Surrogate-model predictions

- I4/mmm TiAl3(101) on Cmc21 K2S3(110): estimated r2SCAN+rVV10 (remark: this method failed a lab check: work of separation) work of separation 1.3 J/m²
- interface between Al3Sc (111) and N-terminated tungsten carbide-type TaN (0001): estimated r2SCAN+rVV10 (remark: this method has passed no lab check, and failed one on pairs that react) work of separation 4.9 J/m²
- Co2Si (101) [Pnma] deposited on Ir3Si4 (100) [Pnma]: estimated r2SCAN+rVV10 work of separation 4.1 J/m²
- OsAl2 (001) [I4/mmm] deposited on SiGe (110) [F-43m]: estimated r2SCAN+rVV10 work of separation 2.3 J/m²
- Co (100) [Fm-3m] deposited on Sr3Sn2O7 (100) [Cmcm]: estimated r2SCAN+rVV10 (remark: this method failed a lab check: work of separation) work of separation 0.8 J/m²
- I41/a CaMoO4(101) on I4/mmm Ca2ZnN2(110): estimated r2SCAN+rVV10 work of separation 1.1 J/m²
- interface between Cu (001) and Ta2O5 (111): estimated r2SCAN+rVV10 (remark: this method failed a lab check: a work of adhesion's change between two substrates) work of separation 1 J/m²
- TmOI (001) [P4/nmm] deposited on XeF4 (10-2) [P2_1/c]: estimated r2SCAN+rVV10 work of separation 0.2 J/m²
- R-3m MoB2(10-11) on P6/mmm TaB2(10-11): estimated r2SCAN+rVV10 work of separation 4 J/m²
- Pm-3m NdHg(110) on Fm-3m Mg2Ge(110): estimated r2SCAN+rVV10 (remark: this method failed a lab check: work of separation) work of separation 1.6 J/m²
- Pm-3m TbHg(111) on Im-3m W(111): estimated r2SCAN+rVV10 work of separation 3.6 J/m²
- interface between Ni (001) and C54-type TiSi2 (111): estimated r2SCAN+rVV10 (remark: this method has passed no lab check, and failed one on pairs that react) work of separation 4.7 J/m²